{"compound": "KNbO₃/KTaₓNb₁₋ₓO₃ (x = 0.75) heterojunction, pseudomorphic on NdScO₃(001)", "method": "an ML model of a dielectric-dependent hybrid+SOC", "remark": "this method failed a lab check", "electron barrier from the first layer into the second [eV]": 0.40}
{"compound": "La0.5Bi0.5AlO3/YScO3 on LaGaO3(001)", "method": "an ML model of a dielectric-dependent hybrid+SOC", "remark": "this method failed a lab check", "electron barrier from the first layer into the second [eV]": 2.36}
{"compound": "SrZrO₃/LaₓY₁₋ₓScO₃ (x = 0.5) heterojunction, pseudomorphic on SrTiO₃(001)", "method": "an ML model of a dielectric-dependent hybrid+SOC", "remark": "this method failed a lab check", "electron barrier from the first layer into the second [eV]": 1.02}
{"compound": "PbTiₓGe₁₋ₓO₃ (x = 0.25)/KTaO₃ heterojunction, pseudomorphic on Ba₀.₅Pb₀.₅TiO₃(001)", "method": "an ML model of a dielectric-dependent hybrid+SOC", "remark": "this method failed a lab check", "electron barrier from the first layer into the second [eV]": 0.21}
{"compound": "CaSnO₃/SrₓCa₁₋ₓHfO₃ (x = 0.5) heterojunction, pseudomorphic on KNb₀.₅Sb₀.₅O₃(001)", "method": "an ML model of a dielectric-dependent hybrid+SOC", "remark": "this method failed a lab check", "electron barrier from the first layer into the second [eV]": 1.87}
{"compound": "PbZrO₃/BiScO₃ heterojunction, pseudomorphic on SrZrO₃(001)", "method": "an ML model of a dielectric-dependent hybrid+SOC", "remark": "this method failed a lab check", "electron barrier from the first layer into the second [eV]": -0.17}
{"compound": "BaZrO₃/BaₓSr₁₋ₓHfO₃ (x = 0.5) heterojunction, pseudomorphic on SrZr₀.₇₅Sn₀.₂₅O₃(001)", "method": "an ML model of a dielectric-dependent hybrid+SOC", "remark": "this method failed a lab check", "electron barrier from the first layer into the second [eV]": 0.70}
{"compound": "NaNbO3/YScO3 on SrTiO3(001)", "method": "an ML model of a dielectric-dependent hybrid+SOC", "remark": "this method failed a lab check", "electron barrier from the first layer into the second [eV]": 3.50}
{"compound": "BaₓSr₁₋ₓHfO₃ (x = 0.5)/SrHfO₃ heterojunction, pseudomorphic on Sr₀.₅Pb₀.₅SnO₃(001)", "method": "an ML model of a dielectric-dependent hybrid+SOC", "remark": "this method failed a lab check", "electron barrier from the first layer into the second [eV]": 0.37}
{"compound": "CaSn0.5Ti0.5O3/Ba0.5Sr0.5TiO3 on Ba0.5Sr0.5TiO3(001)", "method": "an ML model of a dielectric-dependent hybrid+SOC", "remark": "this method failed a lab check", "electron barrier from the first layer into the second [eV]": -1.16}
{"compound": "AgTaO₃/KNbO₃ heterojunction, pseudomorphic on PbSnO₃(001)", "method": "an ML model of a dielectric-dependent hybrid+SOC", "remark": "this method failed a lab check", "electron barrier from the first layer into the second [eV]": -0.76}
{"compound": "β-(AlₓGa₁₋ₓ)₂O₃ (x = 0.25)/β-(InₓGa₁₋ₓ)₂O₃ (x = 0.75) heterojunction, pseudomorphic on β-Al₀.₇₅Ga₁.₂₅O₃(001)", "method": "an ML model of a dielectric-dependent hybrid+SOC", "remark": "this method failed a lab check", "electron barrier from the first layer into the second [eV]": -1.46}
{"compound": "LaAlₓSc₁₋ₓO₃ (x = 0.5)/BiLuO₃ heterojunction, pseudomorphic on KNbO₃(001)", "method": "an ML model of a dielectric-dependent hybrid+SOC", "remark": "this method failed a lab check", "electron barrier from the first layer into the second [eV]": -1.64}
{"compound": "KTaO₃/K₀.₅Na₀.₅Ta₀.₂₅Nb₀.₇₅O₃ heterojunction, pseudomorphic on LaAl₀.₂₅Y₀.₇₅O₃(001)", "method": "an ML model of a dielectric-dependent hybrid+SOC", "remark": "this method failed a lab check", "electron barrier from the first layer into the second [eV]": -0.49}
{"compound": "LaGaO₃/KSbO₃ heterojunction, pseudomorphic on PrScO₃(001)", "method": "an ML model of a dielectric-dependent hybrid+SOC", "remark": "this method failed a lab check", "electron barrier from the first layer into the second [eV]": -4.04}
{"compound": "PbHf0.5Ge0.5O3/PbSnO3 on BaSn0.25Ti0.75O3(001)", "method": "an ML model of a dielectric-dependent hybrid+SOC", "remark": "this method failed a lab check", "electron barrier from the first layer into the second [eV]": -0.32}
{"compound": "SrₓPb₁₋ₓSnO₃ (x = 0.5)/PbSnO₃ heterojunction, pseudomorphic on SrSnO₃(001)", "method": "an ML model of a dielectric-dependent hybrid+SOC", "remark": "this method failed a lab check", "electron barrier from the first layer into the second [eV]": -0.09}
{"compound": "CaₓPb₁₋ₓSnO₃ (x = 0.5)/BaₓPb₁₋ₓSnO₃ (x = 0.5) heterojunction, pseudomorphic on Ca₀.₅Pb₀.₅Zr₀.₅Hf₀.₅O₃(001)", "method": "an ML model of a dielectric-dependent hybrid+SOC", "remark": "this method failed a lab check", "electron barrier from the first layer into the second [eV]": -0.82}
{"compound": "K0.5Ag0.5TaO3/LaAl0.75Y0.25O3 on SrTiO3(001)", "method": "an ML model of a dielectric-dependent hybrid+SOC", "remark": "this method failed a lab check", "electron barrier from the first layer into the second [eV]": 2.54}
{"compound": "Ba0.5Sr0.5Hf0.25Sn0.75O3/Sr0.5Ca0.5HfO3 on Ba0.5Sr0.5TiO3(001)", "method": "an ML model of a dielectric-dependent hybrid+SOC", "remark": "this method failed a lab check", "electron barrier from the first layer into the second [eV]": 1.46}
{"compound": "BaₓPb₁₋ₓSnO₃ (x = 0.5)/BaSnO₃ heterojunction, pseudomorphic on La₀.₅Bi₀.₅In₀.₅Lu₀.₅O₃(001)", "method": "an ML model of a dielectric-dependent hybrid+SOC", "remark": "this method failed a lab check", "electron barrier from the first layer into the second [eV]": -0.33}
{"compound": "β-Al₀.₅In₀.₂₅Ga₁.₂₅O₃/β-AlInₓGa₁₋ₓO₃ (x = 0.25) heterojunction, pseudomorphic on β-AlGaO₃(010)", "method": "an ML model of a dielectric-dependent hybrid+SOC", "remark": "this method failed a lab check", "electron barrier from the first layer into the second [eV]": 0.42}
{"compound": "LaGaO₃/BaₓSr₁₋ₓZrO₃ (x = 0.5) heterojunction, pseudomorphic on SrTiO₃(001)", "method": "an ML model of a dielectric-dependent hybrid+SOC", "remark": "this method failed a lab check", "electron barrier from the first layer into the second [eV]": -0.57}
{"compound": "β-Al₀.₇₅In₀.₅Ga₀.₇₅O₃/β-Al₁.₂₅In₀.₂₅Ga₀.₅O₃ heterojunction, pseudomorphic on β-Al₁.₂₅Ga₀.₇₅O₃(2̄01)", "method": "an ML model of a dielectric-dependent hybrid+SOC", "remark": "this method failed a lab check", "electron barrier from the first layer into the second [eV]": 0.68}